{"compound": "TiB₂–AlN (101̄0) interface", "method": "ML-r2SCAN meta-GGA", "interface energy per unit area [J m⁻²]": 3.20}
{"compound": "LaPd₅–β-Ga₂O₃ (2̄01) interface", "method": "ML-r2SCAN meta-GGA", "interface energy per unit area [J m⁻²]": -0.12}
{"compound": "ScGa₂–CdSe (101̄0) interface", "method": "ML-r2SCAN meta-GGA", "interface energy per unit area [J m⁻²]": -0.14}
{"compound": "Lu₃Si₅–Ga₂AsP (001) interface", "method": "ML-r2SCAN meta-GGA", "interface energy per unit area [J m⁻²]": 0.04}
{"compound": "VH₂–GaP (100) interface", "method": "ML-r2SCAN meta-GGA", "interface energy per unit area [J m⁻²]": 1.00}
{"compound": "MoAl5 on 3C-SiC(001)", "method": "ML-r2SCAN meta-GGA", "interface energy per unit area [J m⁻²]": 2.18}
{"compound": "Mg₅Ga₂–Ge (111) interface", "method": "ML-r2SCAN meta-GGA", "interface energy per unit area [J m⁻²]": 0.39}
{"compound": "RhIn on O-terminated diamond(001)", "method": "ML-r2SCAN meta-GGA", "interface energy per unit area [J m⁻²]": -1.62}